Estimates, from a fitted model

Columns: ML-estimated static dielectric constant; ML-estimated thermal conductivity [W/(m K)]; ML-estimated band gap E_g [eV]; ML-estimated nanoindentation hardness [gigapascals]
KScZnO3: 13.7 3.56 4.50 5.2
MgNb₂Se₆: 26.1 2.49 0.67 2.06
SrGeSnO₅: 14.1 3.22 4.26 5.9
Cs0.7Na0.3F: 8.3 0.71 9.45 0.64
Tb1.92Sm0.08Zr2O7: 34.0 1.77 4.73 12.7
YTiSbO₆: 17.9 4.91 3.49 7.5
ReFe₂F₁₀: 6.2 1.99 2.25 2.67
SbMoWClO₈: 11.5 2.67 2.91 3.95
TbTiTaS6: 39.8 1.63 0.69 2.40
tetragonal SrSn₂PbO₆ (P4mm, #99): 31.1 2.64 3.32 7.8
Na₂Cd₂Se₃O₁₂: 7.7 2.20 4.21 2.62
LiMgNbO₄: 12.5 2.82 4.47 7.4
Fe₀.₉₅Ni₀.₀₅Mn₁.₉O₄: 15.2 4.92 1.67 8.1
TlH₂N: 13.0 2.68 2.66 1.35
tetragonal Bi₂NiO₄ (P4/ncc, #130): 19.0 1.96 2.36 3.44
CsPd: 10.9 1.94 1.75 0.88